Estimates, from a fitted model

Each compound, then its ML-estimated work function [eV]
SeSi6 = 4.9
HgS2 [P-3m1] = 5.2
La0.97Zr0.03B5.86 [Pm-3m] = 2.9
Nb0.981B1.7Te0.3 = 4.6
ZrC0.192Si0.768 = 3.9
Nd4Br3O10F6 = 5.3
Ba2.5Sr2.5C2O6 = 2.8
GeH5CBr3N2 = 5.0
Sr4N7 = 2.9
CaGd = 2.9